# Machine-learning estimates for known or invented materials

ML-r2SCANh gives K3TeCl (P21/m) (remark: without LO-TO splitting) a highest-frequency Γ mode without LO–TO splitting of 180 cm-1.
ML-DFT (r2SCAN) predicts that CeHf7O16 (P1) (remark: without LO-TO splitting) has a highest-frequency Γ mode without LO–TO splitting of 734 cm-1.